Rough figures, taken from calculations and perturbed at random

With approximate HSE06, we obtain for substitutional zirconium on the hafnium site next to substitutional sulfur on the oxygen site (ZrHf–SO) in monoclinic hafnium(IV) oxide a (+2/0) transition level above the valence band of 2.25 eV.